Learned estimates of DFT results for real and hypothetical materials (not simulated directly)

With ML-r²SCAN+U, we obtain for MnWO₃ (#62) a CBM effective mass of 1.2 mₑ.